Properties predicted by machine learning for known or invented materials.

We ran ML-HSE06 + SOC on the AlAs1−xPx (x = 0.5)/AlxGa1−xAs (x = 0.5625) heterojunction, (001) orientation, at the in-plane lattice constant of AlP and found that its predicted bandgap of Al0.5625Ga0.4375As is 1.55 eV.